- ZnSnAsP in I212121, interstitial H, in the growth that favours it most: ML-r²SCAN with HSE06 band edges (remark: further charges may be stable) energy of defect formation with the Fermi level at the gap centre 1.5 eV
- ZrNCl monolayer in contact with Cd (10-10): ML-r²SCAN+rVV10 with HSE06 band edges (remark: this method failed a lab check) Ec − EF at the interface 0.2 eV